# Values estimated by a neural network for known or invented materials

ML-HSE06 with spin–orbit coupling run on Si0.53125Ge0.46875/Si0.3125Ge0.6875 on Ge(110) (remark: this method failed a lab check) finished: conduction-band edge of Si0.3125Ge0.6875 above that of Si0.53125Ge0.46875 = 0.12 eV
ML-r2SCAN with HSE06's shift run on glassy Si0.68B0.17Al0.15O0.566N0.849 (remark: a learned potential made the glass; this method failed a lab check) finished: estimated optical band gap (Tauc) = 4.92 eV
ML-r2SCAN with HSE06's shift run on amorphous Al29Ge30S41 (remark: a learned potential made the glass; this method failed a lab check) finished: estimated optical band gap (Tauc) = 1.60 eV
ML-r2SCAN+rVV10 with HSE06 band edges run on BaO2 (001)/BeO (10-10) heterojunction, fit 2 finished: valence-band edge of BaO2 above that of BeO = 2.17 eV
ML-r2SCAN+U run on SrMn7P2H3O20 (No. 147) finished: bulk elastic modulus = 116 GPa
ML-r2SCAN meta-GGA run on Ba2Sr3Ge2N6 (1 1 -1) (No. 15) finished: ionisation energy = 2.21 eV
ML-r2SCAN+rVV10 with HSE06 band edges run on interface between Pt3Sn (111) and PbF2 (110) (fluorite type) finished: n-type barrier height = 2.92 eV
ML-r2SCAN meta-GGA run on TlF2 (No. 12) finished: m_h* = 2.38 m_e
ML-r2SCAN+rVV10 with HSE06 band edges run on Os(0001) on AlN(10−10) (wurtzite structure) finished: n-type barrier height = 3.28 eV
ML-HSE06 on a learned potential's paths run on Ba3PdNb2O9 (No. 164), migration of the barium vacancy, ion charge: 1, path: the easiest finished: activation barrier for hopping = 3.56 eV
ML-HSE06 hybrid DFT run on NaCaSnCl5 (2 1 -3) (No. 1), from the bulk band edges finished: ionisation energy = 6.81 eV
ML-r2SCAN meta-GGA run on Y3Ni2Cl3 (Cmcm) finished: resistivity ρ at 300 K = 110 μΩ-cm
ML-r2SCAN meta-GGA run on amorphous SiO2–HfO2 dielectric stack whose Lu–Cs–O interlayer contains 3.6×10¹⁴ cations per square centimetre (50% Lu and 50% Cs) (remark: a learned potential made the glass; this method failed a lab check; the HfO2 is largely crystalline) finished: threshold voltage shift = -1.088 V
ML-r2SCAN meta-GGA run on Tl2InB3O9 (No. 5), T/K = 300 finished: isotope-pure lattice thermal conductivity (LTC) = 3.3 W/(m·K)
ML-r2SCAN meta-GGA run on ordered PbTi0.25Hf0.75Si3O9 (No. 149) finished: modulus of rigidity = 53 GPa
ML-r2SCAN and r2SCAN+rVV10 run on RbNa3Ac3BiS8 (P1) finished: electronic part of the relative permittivity (ε_el) = 5.04
ML-r2SCAN+rVV10 run on glassy (Ga2O3)0.598(P2O5)0.224(ZnO)0.131(Y2O3)0.047 (remark: a learned potential made the glass) finished: Young's modulus E = 84 GPa
ML-r2SCAN meta-GGA run on rubidium molybdate (Rb2MoO4) (No. 5) (remark: without LO-TO splitting) finished: top zone-centre optical mode = 903 1/cm
ML-r2SCAN+rVV10 run on C18H16ClNO (No. 4) finished: m_e* = 6.5 m_e
ML-HSE06 with spin–orbit coupling run on junction between Al0.375Ga0.625As0.9375P0.0625 and InP, pseudomorphic on In0.25Al0.75As(001) (remark: this method failed a lab check) finished: conduction-band edge of InP above that of Al0.375Ga0.625As0.9375P0.0625 = -0.39 eV
ML-r2SCAN+rVV10 run on interface between Rh (111) and Ta-ended TaN (10−11) (tungsten carbide structure) (remark: this method failed a lab check) finished: work of separation (WoS) = 5.36 J m⁻²
ML-r2SCAN+rVV10 run on glassy Ge56Te18Se26 (remark: a learned potential made the glass) finished: ΔE_f = 0.00 eV per atom
ML-r2SCAN+rVV10 with HSE06 band edges run on Fm-3m CaS(100) on P4/nbm BaAl2Te4(100) finished: valence-band edge of CaS above that of BaAl2Te4 = 0.10 eV
ML-r2SCAN meta-GGA run on Y6As16Pd8Pt9 (No. 35) finished: ΔH_f = -0.84 eV per atom